Machine-learning estimates, not calculations

At the surrogate r2SCAN+rVV10 level, a P63/mcm Ti5Si3(0001)/P-3m1 SrMg2Sb2(0001) junction (remark: this method failed a lab check: work of separation) shows an interfacial work of separation of 1.7 J/m2.
According to surrogate r2SCAN+rVV10, Pmn21 WTe2(001) on P6/mmm LaGa2(10-12) has an interfacial work of separation of 1.02 J/m2.
According to surrogate r2SCAN+rVV10, a Pm-3m LaZn(111)/I4/mmm Sr2TiO4(001) junction (remark: this method failed a lab check: work of separation) has an interfacial work of separation of 0.96 J/m2.
According to surrogate r2SCAN+rVV10, a P3121 Se(10-10)/P2/c YTaO4(001) junction has an interfacial work of separation of 0.38 J/m2.
At the surrogate r2SCAN+rVV10 level, a Fm-3m Au(110)/I4/m Nb5Te4(110) junction shows an interfacial work of separation of 1.33 J/m2.
According to surrogate r2SCAN+rVV10, a Fm-3m Pt(111)/R-3 MgPdF6(0001) junction (remark: this method failed a lab check: work of separation) has an interfacial work of separation of 1.8 J/m2.
According to surrogate r2SCAN+rVV10, a P4/nmm PaAs2(001)/Im-3m W(111) junction has an interfacial work of separation of 2.79 J/m2.
At the surrogate r2SCAN+rVV10 level, V(110) on TaSi2(10−11) (C40 structure) (remark: this method has passed no lab check, and failed one on pairs that react) shows an interfacial work of separation of 4.4 J/m2.
According to surrogate r2SCAN+rVV10, a P4/mcc NbTe4(110)/I41md TaAs(103) junction has an interfacial work of separation of 0.64 J/m2.
According to surrogate r2SCAN+rVV10, P4/mbm Ta3B2(100) on Pm-3m HoTl(110) has an interfacial work of separation of 3.11 J/m2.
According to surrogate r2SCAN+rVV10, P41212 MgAs4(101) on I4/mmm Sr2TiO4(001) has an interfacial work of separation of 0.7 J/m2.
According to surrogate r2SCAN+rVV10, a R32 Ni3S2(10-11)/Fm-3m ThP(100) junction has an interfacial work of separation of 2.25 J/m2.
According to surrogate r2SCAN+rVV10, Pbcn W2C(010) on Cmcm Nb2B3(010) has an interfacial work of separation of 4.79 J/m2.
According to surrogate r2SCAN+rVV10, P-3m1 SrZn2P2(0001) on R3m InSe(0001) has an interfacial work of separation of 0.48 J/m2.
At the surrogate r2SCAN+rVV10 level, a P63/mmc Tc(10-10)/Pm-3m MgPd(100) junction shows an interfacial work of separation of 3.5 J/m2.
At the surrogate r2SCAN+rVV10 level, Pnma NiSi(111) on C2/m Ni3Sn4(001) shows an interfacial work of separation of 2.77 J/m2.